Formula  Symmetry  System  Method  Remark  Result
C9H12N2O6  #1  -  ML-HSE  -  predicted band gap Eg 4.78 eV
bilayer TaF4  -  -  ML-r²SCAN+rVV10  this method failed a lab check  separation work 0.444 J m⁻²
ThIrSn  #189  -  ML-r²SCAN  -  ρ(300 K) 42.3 μΩ cm
NiC2O4  P21/c  Ni vacancy  ML-HSE  further charges may be stable  acceptor ionization energy (0/-) 1.61 eV
NaLaTa2O7  #119  -  ML-r²SCAN  -  K0 109 GPa
non-crystalline Si0.54Ge0.3Mg0.16O1.84  -  -  ML-r²SCAN+rVV10  a learned potential made the glass  energy of formation -2.57 eV atom⁻¹
GeAsS  C2/m  (100) surface  ML-r²SCAN+rVV10  -  ionization potential 5.29 eV
amorphous Sm0.7Zr0.3O1.65/Ge interface  -  -  ML-r²SCAN with hybrid band edges  a learned potential made the glass; this method failed a lab check; 4f levels left out  conduction band offset (Sm0.7Zr0.3O1.65 relative to Ge) 2.50 eV
Sc3GaCo4F20  C2  -  ML-r²SCAN+U and HSE06  -  static dielectric constant ε0 7.1
HgPt35S36  #47  -  ML-r²SCAN  without LO-TO splitting  maximum zone-center phonon frequency (no LO-TO splitting) 478 1/cm
non-crystalline Si0.86Mg0.14O1.86  -  -  an ML model of a learned potential  -  mass per unit volume 2.26 g cm⁻³
K2LaZr5O11C  #11  -  ML-r²SCAN, without spin-orbit coupling, over all directions  -  conduction-band effective mass 5.2 m_e